Machine-learning estimates, not calculations

With estimated DFT-HSE06, we obtain for Ag on C's site next to C on Si's site in 3C-SiC [F-43m] a complex binding energy (Ag_C (q = +1) + C_Si (q = 0) → (Ag_C-C_Si) (q = +1), isolated defects minus complex) of 2.42 eV.
With ML-DFT-HSE06, we obtain for the F-Be pair (F_O–Be_i) in α-quartz SiO2 [P3221] a complex binding energy (F_O (q = -1) + Be_i (q = 0) → (F_O-Be_i) (q = -1), isolated defects minus complex) of 0.7 eV.
Calculations on the Li-Co pair (Li_Zr–Co_i) in hafnium zirconium oxide (HfZrO4) [Pc] (modeled as an ordered alloy) with ML-DFT-HSE06 yield a complex binding energy (Li_Zr (q = -3) + Co_i (q = -1) → (Li_Zr-Co_i) (q = -4), isolated defects minus complex) of 0.33 eV.
With ML-predicted DFT-HSE06, we obtain for the Hf-Li pair (HfGa–LiGa) in gallium nitride (GaN) a complex binding energy (Fermi energy at mid-gap, isolated defects minus complex) of 1.19 eV.